At the ML-r2SCAN level, Ti4Ge3Si (P21/m) shows an intraband plasma frequency of 2.02 eV.